Estimates, from a fitted model

# ML-estimated band gap [electron-volts]; ML-estimated shear modulus [GPa]; ML-estimated enthalpy of formation ΔH_f [eV/atom]
KV$_{2}$Cr$_{7}$Si$_{3}$O$_{19}$ 1.91 90 -2.61
Sn$_{0.8075}$Si$_{0.1425}$Al$_{0.04}$Ga$_{0.04}$Te 0.54 15 -0.28
H$_{2}$HfWO$_{6}$ 3.93 34 -2.30
PbC0.85Ge0.15O3 4.02 24 -1.47
SrDyFe$_{2}$O$_{5}$ 1.22 70 -2.60
BaTaPO$_{2}$ 1.06 72 -2.53
Sr$_{3}$Ag$_{2}$Sn$_{2}$Se$_{8}$ 1.60 19 -1.13
Cu$_{0.1}$Ba$_{0.9}$O 2.48 34 -2.67
Rb$_{0.8}$Fe$_{1.44}$Ni$_{0.16}$SeS 0.63 14 -0.80
MgWSe4 1.10 19 -0.66
TiGeO3 2.27 33 -2.50
Ag2ZrF2(SO3)2 3.53 16 -1.82
BaLa$_{2}$ZnSe$_{5}$ 2.16 28 -2.00
SrCd$_{2}$As$_{1.98}$O$_{0.02}$ 0.69 31 -0.70
Ba$_{2}$Nd$_{0.97}$NbIr$_{0.03}$S$_{6}$ 1.37 27 -1.95
RbSmS$_{3}$Cd 3.07 18 -1.65
I$\bar{4}$ AgGa$_{0.2}$Yb$_{0.8}$SiS$_{4}$ 2.29 21 -1.13
Ti$_{0.75}$Ir$_{0.25}$O$_{2}$ 1.29 90 -2.63
Bi2Si0.99Ge0.01O5 3.66 46 -2.00
Tl$_{0.9}$In$_{0.97}$Sn$_{0.03}$Se$_{2}$ 1.45 14 -0.57
EuGeRb2S4 2.39 13 -1.48
Cd$_{3}$AsSe$_{4}$Br 2.18 14 -0.55
Ge$_{0.21}$Sn$_{0.8}$Te 0.32 17 -0.31
Rb$_{4}$Ni$_{3}$PdO$_{7}$ 1.59 20 -1.29
Mn$_{0.7}$Zn$_{0.3}$WO$_{4}$ 2.85 52 -2.21
Rb$_{2}$W$_{2}$Se$_{2}$O$_{11}$ 3.70 22 -1.80
CrCd2AgBi6Se13 0.63 19 -0.39
Ca$_{12}$Ga$_{14}$O$_{33}$ 4.84 48 -2.73
LiSiN0.4P0.6O 3.62 51 -1.82
Sn$_{0.98}$Si$_{0.02}$S$_{2}$ 2.20 21 -0.52
Pna2$_{1}$ RbDySi$_{0.96}$Ge$_{0.04}$O$_{4}$ 6.29 44 -3.28
Cs2CeAg3Te4 (Pnma, #62) 1.22 12 -0.97